* CaYRhZn in F-43m: ML-r²SCAN interband imaginary permittivity ε″ at 5 eV 6.02